At the ML-r2SCAN+rVV10 level, triclinic Sc$_{3}$Ga$_{2}$Sn$_{5}$B$_{5}$F$_{30}$ in #2 shows a CBM effective mass of 2.9 m_0.
At the ML-r2SCAN+rVV10 level, monoclinic LiAuBr$_{4}$ in #15 shows a CBM effective mass of 2.03 m_0.
According to ML-r2SCAN+U, Nd3CrCuAu3S8 in C2/m has a CBM effective mass of 1.22 m_0.
At the ML-r²SCAN level, triclinic CaBi$_{2}$SiO$_{6}$ in #1 shows a CBM effective mass of 0.74 m_0.
According to ML-r2SCAN+U, cubic Fr$_{2}$KCrF$_{6}$ in #225 has a CBM effective mass of 6.7 m_0.
According to ML-r²SCAN, triclinic LiZnBO$_{3}$ in #2 has a CBM effective mass of 0.53 m_0.
At the ML-r2SCAN+U level, monoclinic HgAl$_{7}$Cr$_{7}$TaSb$_{8}$O$_{48}$ in #5 shows a CBM effective mass of 9.6 m_0.
According to ML-r2SCAN+rVV10, C13H13V3O2 in P21 has a CBM effective mass of 14.2 m_0.
At the ML-r2SCAN+rVV10 level, tetragonal LiCuSiS$_{3}$ in #136 shows a CBM effective mass of 0.87 m_0.
At the ML-r²SCAN level, orthorhombic AcB$_{3}$O$_{6}$ in #72 shows a CBM effective mass of 0.56 m_0.
At the ML-r²SCAN level, RbTlBiF6 in P21/c shows a CBM effective mass of 3.7 m_0.
According to ML-r²SCAN, monoclinic K$_{2}$Ba$_{3}$C$_{4}$S$_{4}$N$_{4}$ in #5 has a CBM effective mass of 1.35 m_0.